## Sr6In6Fe3N11 (space group C2/c)
ML-HSE06 results
estimated energy band gap: 0.73 eV

## Cs3Rb6La2YF18 (space group P212121)
ML-HSE06 results
estimated energy band gap: 7.78 eV

## LaTm3Se3S3 (space group I213)
ML-HSE06 results
remark: 4f levels left out
estimated energy band gap: 2.82 eV

## GeC (space group P3m1)
ML-DD-RSH-CAM results
estimated energy band gap: 2.83 eV

## Li2MgSi (space group P-43m)
ML-GW (G0W0 from r²SCAN) results
estimated energy band gap: 0.73 eV

## In3SbTe2 (space group I4/mmm)
ML-HSE06 results
estimated energy band gap: 0.00 eV

## Sr4FePbNi8 (space group P4/mmm)
ML-HSE06 results
estimated energy band gap: 0.00 eV

## BaScGaSiO6 (space group P21/c)
ML-HSE06 results
estimated energy band gap: 5.94 eV